Estimated by a model fitted to DFT

fcc lead(110) grown on orthorhombic Ag2GeS3(100) by ML-estimated r2SCAN+rVV10 (remark: this method failed a lab check: work of separation) -> work of separation (WoS) 0.51 J m⁻²
kagome CoSn(20-21) grown on orthorhombic Ti6Ge5(110) by ML-estimated r2SCAN+rVV10 -> work of separation (WoS) 3.57 J m⁻²
β-In2S3(001) grown on pyrochlore lanthanum stannate (100) by ML-estimated r2SCAN+rVV10 -> work of separation (WoS) 0.86 J m⁻²
WC-type molybdenum phosphide (10-11) grown on tetragonal Mo3B2(201) by ML-estimated r2SCAN+rVV10 -> work of separation (WoS) 3.91 J m⁻²
fcc silver(111) grown on D03 triiron silicide (110) by ML-estimated r2SCAN+rVV10 -> work of separation (WoS) 2.56 J m⁻²
cubic scandium monosulfide (100) grown on cubic titanium carbide (100) by ML-estimated r2SCAN+rVV10 -> work of separation (WoS) 1.32 J m⁻²
I4/mmm Gd2BiO2(101) on P-6m2 LiPd(0001) by ML-estimated r2SCAN+rVV10 -> work of separation (WoS) 1.58 J m⁻²
B2 YAg(110) grown on cubic MgPd(110) by ML-estimated r2SCAN+rVV10 -> work of separation (WoS) 2.27 J m⁻²
rhombohedral NaRhO2(10-14) grown on rhombohedral zinc metatitanate (0001) by ML-estimated r2SCAN+rVV10 -> work of separation (WoS) 1.06 J m⁻²
tetragonal tungsten disilicide (110) grown on trigonal tantalum hemicarbide (0001) by ML-estimated r2SCAN+rVV10 -> work of separation (WoS) 5.15 J m⁻²
L12 NbRh3(110) grown on hexagonal copper aluminum oxide (10-10) by ML-estimated r2SCAN+rVV10 (remark: this method failed a lab check: work of separation) -> work of separation (WoS) 1.53 J m⁻²
P63/mmc NiAs(10-10) on P21212 Pd7Se4(010) by ML-estimated r2SCAN+rVV10 -> work of separation (WoS) 1.86 J m⁻²
CsCl-type LiTl(111) grown on tetragonal titanium trialuminide (112) by ML-estimated r2SCAN+rVV10 -> work of separation (WoS) 1.55 J m⁻²
fluorite calcium fluoride (111) grown on trigonal palladium thiophosphate (0001) by ML-estimated r2SCAN+rVV10 -> work of separation (WoS) 0.14 J m⁻²
orthorhombic hafnium disilicide (010) grown on hexagonal tantalum diboride (0001) by ML-estimated r2SCAN+rVV10 -> work of separation (WoS) 5.03 J m⁻²
Im-3m Mo(100) on Fm-3m Co(100) by ML-estimated r2SCAN+rVV10 -> work of separation (WoS) 4.4 J m⁻²
orthorhombic magnesium germanium nitride (100) grown on tetragonal zirconia(101) by ML-estimated r2SCAN+rVV10 -> work of separation (WoS) 2.14 J m⁻²
Cmcm Fe3Al2Si4(001) on Pnma SnS(100) by ML-estimated r2SCAN+rVV10 (remark: this method failed a lab check: work of separation) -> work of separation (WoS) 1.43 J m⁻²
α-Ga(001) grown on hexagonal Hf5Si3(10-11) by ML-estimated r2SCAN+rVV10 -> work of separation (WoS) 2.84 J m⁻²
Li(110) on SrF2(111) (fluorite structure) by ML-estimated r2SCAN+rVV10 (remark: this method failed a lab check: a work of adhesion's change between two substrates) -> interfacial cleavage energy 0.52 J m⁻²
P-6m2 NbN(10-10) on Fd-3m TiW(100) [bcc (100)] by ML-estimated r2SCAN+rVV10 -> work of separation (WoS) 3.69 J m⁻²
orthorhombic strontium hafnate (001) grown on silica(100) (I-42d) by ML-estimated r2SCAN+rVV10 -> work of separation (WoS) 2.17 J m⁻²
Zr(0001) on Pd-ended PdCoO2(0001) (delafossite structure) by ML-estimated r2SCAN+rVV10 (remark: this method has passed no lab check, and failed one on pairs that react) -> interfacial cleavage energy 5.9 J m⁻²
rhombohedral trinickel diselenide (10-11) grown on tetragonal barium titanate (100) by ML-estimated r2SCAN+rVV10 (remark: this method failed a lab check: work of separation) -> work of separation (WoS) 0.56 J m⁻²